Learned estimates of DFT results for real and hypothetical materials

interface of β-AlInxGa1−xO3 (x = 0.5) with β-(AlxGa1−x)2O3 (x = 0.25), pseudomorphic on β-Ga2O3(001)
functional: an ML model of a dielectric-dependent hybrid with spin–orbit coupling
remark: this method failed a lab check
valence band offset Ev(β-AlIn0.5Ga0.5O3) − Ev(β-Al0.5Ga1.5O3): 0.02 eV

interface of KSbO3 with NaNbO3, pseudomorphic on KNbO3(001)
functional: an ML model of a dielectric-dependent hybrid with spin–orbit coupling
remark: this method failed a lab check
valence band offset Ev(KSbO3) − Ev(NaNbO3): -0.34 eV

interface of SrxPb1−xTiO3 (x = 0.5) with Ca0.5Pb0.5Sn0.5Ti0.5O3, pseudomorphic on SrTiO3(001)
functional: an ML model of a dielectric-dependent hybrid with spin–orbit coupling
remark: this method failed a lab check
valence band offset Ev(Sr0.5Pb0.5TiO3) − Ev(Ca0.5Pb0.5Sn0.5Ti0.5O3): 0.05 eV

interface of β-(InxGa1−x)2O3 (x = 0.125) with β-(AlxGa1−x)2O3 (x = 0.625), pseudomorphic on β-Al0.75In0.25GaO3(001)
functional: an ML model of a dielectric-dependent hybrid with spin–orbit coupling
remark: this method failed a lab check
valence band offset Ev(β-In0.25Ga1.75O3) − Ev(β-Al1.25Ga0.75O3): 0.20 eV

interface of SrHfO3 with KTaxNb1−xO3 (x = 0.25), pseudomorphic on SrTiO3(001)
functional: an ML model of a dielectric-dependent hybrid with spin–orbit coupling
remark: this method failed a lab check
valence band offset Ev(SrHfO3) − Ev(KTa0.25Nb0.75O3): -0.21 eV

β-Al1.25In0.5Ga0.25O3/β-Al0.75Ga1.25O3 on β-Al0.75Ga1.25O3(−201)
functional: an ML model of a dielectric-dependent hybrid with spin–orbit coupling
remark: this method failed a lab check
valence band offset Ev(β-Al1.25In0.5Ga0.25O3) − Ev(β-Al0.75Ga1.25O3): 0.31 eV

interface of PbTiO3 with PbZrxTi1−xO3 (x = 0.5), pseudomorphic on LSAT(001)
functional: an ML model of a dielectric-dependent hybrid with spin–orbit coupling
remark: this method failed a lab check
valence band offset Ev(PbTiO3) − Ev(PbZr0.5Ti0.5O3): 0.14 eV

interface of CaZrxSn1−xO3 (x = 0.75) with LaGaxY1−xO3 (x = 0.5), pseudomorphic on PbSnO3(001)
functional: an ML model of a dielectric-dependent hybrid with spin–orbit coupling
remark: this method failed a lab check
valence band offset Ev(CaZr0.75Sn0.25O3) − Ev(LaGa0.5Y0.5O3): -0.50 eV

interface of SrxPb1−xZrO3 (x = 0.5) with NaTaO3, pseudomorphic on BaTiO3(001)
functional: an ML model of a dielectric-dependent hybrid with spin–orbit coupling
remark: this method failed a lab check
valence band offset Ev(Sr0.5Pb0.5ZrO3) − Ev(NaTaO3): 1.01 eV

interface of Sr0.5Pb0.5Zr0.5Hf0.5O3 with SrGeO3, pseudomorphic on SrTiO3(001)
functional: an ML model of a dielectric-dependent hybrid with spin–orbit coupling
remark: this method failed a lab check
valence band offset Ev(Sr0.5Pb0.5Zr0.5Hf0.5O3) − Ev(SrGeO3): 0.87 eV

interface of LaAlxSc1−xO3 (x = 0.75) with CaSnO3, pseudomorphic on SrTiO3(001)
functional: an ML model of a dielectric-dependent hybrid with spin–orbit coupling
remark: this method failed a lab check
valence band offset Ev(LaAl0.75Sc0.25O3) − Ev(CaSnO3): 0.76 eV

interface of AgTaO3 with KxAg1−xNbO3 (x = 0.5), pseudomorphic on AgTaO3(001)
functional: an ML model of a dielectric-dependent hybrid with spin–orbit coupling
remark: this method failed a lab check
valence band offset Ev(AgTaO3) − Ev(K0.5Ag0.5NbO3): 0.12 eV

interface of β-AlxIn1−xGaO3 (x = 0.75) with β-(AlxGa1−x)2O3 (x = 0.375), pseudomorphic on β-Al1.5In0.25Ga0.25O3(001)
functional: an ML model of a dielectric-dependent hybrid with spin–orbit coupling
remark: this method failed a lab check
valence band offset Ev(β-Al0.75In0.25GaO3) − Ev(β-Al0.75Ga1.25O3): 0.06 eV

interface of BaHfxTi1−xO3 (x = 0.75) with PbZrxHf1−xO3 (x = 0.5), pseudomorphic on PbHfO3(001)
functional: an ML model of a dielectric-dependent hybrid with spin–orbit coupling
remark: this method failed a lab check
valence band offset Ev(BaHf0.75Ti0.25O3) − Ev(PbZr0.5Hf0.5O3): -0.93 eV

interface of KxAg1−xTaO3 (x = 0.5) with CaHfxSn1−xO3 (x = 0.25), pseudomorphic on La0.5Y0.5ScO3(001)
functional: an ML model of a dielectric-dependent hybrid with spin–orbit coupling
remark: this method failed a lab check
valence band offset Ev(K0.5Ag0.5TaO3) − Ev(CaHf0.25Sn0.75O3): 0.83 eV

PbZrO3/SrHfO3 on Ba0.5Pb0.5Hf0.25Ti0.75O3(001)
functional: an ML model of a dielectric-dependent hybrid with spin–orbit coupling
remark: this method failed a lab check
valence band offset Ev(PbZrO3) − Ev(SrHfO3): 1.28 eV

PbZr0.75Ti0.25O3/AgTaO3 on Sr0.5Pb0.5HfO3(001)
functional: an ML model of a dielectric-dependent hybrid with spin–orbit coupling
remark: this method failed a lab check
valence band offset Ev(PbZr0.75Ti0.25O3) − Ev(AgTaO3): 0.26 eV

interface of β-(AlxIn1−x)2O3 (x = 0.75) with β-(InxGa1−x)2O3 (x = 0.25), pseudomorphic on β-In0.25Ga1.75O3(−201)
functional: an ML model of a dielectric-dependent hybrid with spin–orbit coupling
remark: this method failed a lab check
valence band offset Ev(β-Al1.5In0.5O3) − Ev(β-In0.5Ga1.5O3): -0.39 eV

interface of KxAg1−xTaO3 (x = 0.5) with CaGeO3, pseudomorphic on Ba0.5Pb0.5TiO3(001)
functional: an ML model of a dielectric-dependent hybrid with spin–orbit coupling
remark: this method failed a lab check
valence band offset Ev(K0.5Ag0.5TaO3) − Ev(CaGeO3): 0.26 eV

SrTiO3/La0.5Y0.5ScO3 on GdScO3(001)
functional: an ML model of a dielectric-dependent hybrid with spin–orbit coupling
remark: this method failed a lab check
valence band offset Ev(SrTiO3) − Ev(La0.5Y0.5ScO3): 0.32 eV

interface of β-(AlxGa1−x)2O3 (x = 0.25) with β-AlInxGa1−xO3 (x = 0.5), pseudomorphic on β-Al0.25Ga1.75O3(001)
functional: an ML model of a dielectric-dependent hybrid with spin–orbit coupling
remark: this method failed a lab check
valence band offset Ev(β-Al0.5Ga1.5O3) − Ev(β-AlIn0.5Ga0.5O3): -0.07 eV

interface of β-Al1.5In0.25Ga0.25O3 with β-Al0.5In0.25Ga1.25O3, pseudomorphic on β-Ga2O3(010)
functional: an ML model of a dielectric-dependent hybrid with spin–orbit coupling
remark: this method failed a lab check
valence band offset Ev(β-Al1.5In0.25Ga0.25O3) − Ev(β-Al0.5In0.25Ga1.25O3): -0.29 eV

PbZrO3/BiLuO3 on NdScO3(001)
functional: an ML model of a dielectric-dependent hybrid with spin–orbit coupling
remark: this method failed a lab check
valence band offset Ev(PbZrO3) − Ev(BiLuO3): -0.23 eV

interface of BiAlxSc1−xO3 (x = 0.75) with NaSbO3, pseudomorphic on PrScO3(001)
functional: an ML model of a dielectric-dependent hybrid with spin–orbit coupling
remark: this method failed a lab check
valence band offset Ev(BiAl0.75Sc0.25O3) − Ev(NaSbO3): 1.10 eV

interface of LaScO3 with SrHfO3, pseudomorphic on NaNbO3(001)
functional: an ML model of a dielectric-dependent hybrid with spin–orbit coupling
remark: this method failed a lab check
valence band offset Ev(LaScO3) − Ev(SrHfO3): 0.55 eV

interface of KTaO3 with Ba0.5Sr0.5Zr0.75Sn0.25O3, pseudomorphic on Ba0.5Pb0.5SnO3(001)
functional: an ML model of a dielectric-dependent hybrid with spin–orbit coupling
remark: this method failed a lab check
valence band offset Ev(KTaO3) − Ev(Ba0.5Sr0.5Zr0.75Sn0.25O3): 0.49 eV

interface of β-(InxGa1−x)2O3 (x = 0.25) with β-AlxIn1−xGaO3 (x = 0.5), pseudomorphic on β-Ga2O3(−201)
functional: an ML model of a dielectric-dependent hybrid with spin–orbit coupling
remark: this method failed a lab check
valence band offset Ev(β-In0.5Ga1.5O3) − Ev(β-Al0.5In0.5GaO3): -0.08 eV

interface of KTaxSb1−xO3 (x = 0.75) with LaScO3, pseudomorphic on LaAl0.5Ga0.5O3(001)
functional: an ML model of a dielectric-dependent hybrid with spin–orbit coupling
remark: this method failed a lab check
valence band offset Ev(KTa0.75Sb0.25O3) − Ev(LaScO3): -0.62 eV

interface of PbTiO3 with LaYO3, pseudomorphic on Ba0.5Pb0.5TiO3(001)
functional: an ML model of a dielectric-dependent hybrid with spin–orbit coupling
remark: this method failed a lab check
valence band offset Ev(PbTiO3) − Ev(LaYO3): 1.05 eV

CaSnO3/Y0.5Bi0.5ScO3 on Sr0.5Ca0.5SnO3(001)
functional: an ML model of a dielectric-dependent hybrid with spin–orbit coupling
remark: this method failed a lab check
valence band offset Ev(CaSnO3) − Ev(Y0.5Bi0.5ScO3): -1.70 eV

interface of SrxPb1−xZrO3 (x = 0.5) with BaSnO3, pseudomorphic on SrZrO3(001)
functional: an ML model of a dielectric-dependent hybrid with spin–orbit coupling
remark: this method failed a lab check
valence band offset Ev(Sr0.5Pb0.5ZrO3) − Ev(BaSnO3): 1.34 eV

La0.5Y0.5InO3/SrSnO3 on LaInO3(001)
functional: an ML model of a dielectric-dependent hybrid with spin–orbit coupling
remark: this method failed a lab check
valence band offset Ev(La0.5Y0.5InO3) − Ev(SrSnO3): 0.65 eV